Throughout this document, values are a machine-learned model's estimates of what the named functional would produce, not calculations or measurements. Some random noise has been added.

Property: dopant segregation energy; system: an extra Fe atom between lattice sites sitting between the Lu3Si5 (AlB2 type with ordered vacancies) film and the Ge(110) surface (remark: an idealized interface); ML-r2SCAN value: -3.2 eV.
The predicted binding energy for the nearest-neighbour configuration of an extra Pd atom between lattice sites and Cr at a site normally held by Si in SiGe, ordered as zinc blende (the real alloy is random) (remark: all defects neutral), using ML-HSE06, is about 1.6 eV.
Our ML-HSE06 estimate of the pair stabilization energy (energy saved by combining two neutral defects into a neutral complex) for a single W interstitial and the Fe interstitial on neighbouring sites in CeO2 is about 1.08 eV.
This section concerns Al3Sc(111) bonded to C54-type TiSi2(111) with O at 0.45 monolayer coverage in between (remark: not checked against measurements), whose interfacial work of separation in ML-r2SCAN is about 0.46 J/m².
Within the ML-r2SCAN approximation, the best-site segregation energy for an interstitial C atom at the interface that Si(001) forms with CaBi2 (relaxed from COD 7226121) (remark: an idealized interface) takes the value about -2.3 eV.
The ML-r2SCAN relaxed film-substrate work of separation for Rh(001) bonded to β-silicon nitride-type Si3N4(0001) with 0.87 ML of H in between (remark: not checked against measurements) is 0.94 J/m2.
For the Co(0001)/Ti-ended PbTiO3(100) (tetragonal perovskite structure) interface with 4.6e14 Zr atoms per square centimetre (remark: this method failed a lab check: a work of adhesion's change between two substrates), we find the ML-r2SCAN+rVV10 relaxed separation work to be 2.61 J/m².
Our ML-HSE06 estimate of the defect-defect binding energy for the first-neighbour pair formed by a vacant In site and one Al atom in place of a host In atom in In0.5Ga0.5As, with In and Ga in alternate (001) planes (the real alloy is mostly random) (remark: all defects neutral) is 0.27 eV.
Checked the ML-HSE06 pairwise binding energy for substitutional F on the Ge site next to Hf on the Si sublattice in SiGe (F-43m) (remark: all defects neutral) and got about 2.92 eV.
In the case of interstitial W where TaS2 meets Si(001) (remark: an idealized interface), the minimum segregation energy (interface minus semiconductor interior, at the most favourable site) from ML-r2SCAN is -1.7 eV.
In this work, the neutral-state binding energy for interstitial Li next to P occupying one O site in bixbyite Sc2O3 at the ML-HSE06 level is about 2.6 eV.
For the Mo(110)/X1 oxyorthosilicate-type La2SiO5(-101) boundary decorated with 0.43 ML of Al (remark: not checked against measurements), the relaxed adhesion energy (work per area to split the interface, minimized over which surface keeps the impurity) expected from ML-r2SCAN is 0.9 J/m².
The predicted neutral-pair binding energy (positive when the pair is more stable than its separate neutral parts) for the first-neighbour pair formed by the As-on-O substitution and one Au atom in an interstitial position in InGaZnO4, using ML-HSE06, is 0.5 eV.
Next is the Sb-on-Ge substitution at the interface that Ge(001) forms with W (remark: an idealized interface), where ML-r2SCAN puts the segregation energy per atom (most stable interface position minus a position inside the semiconductor) at about -1.0 eV.
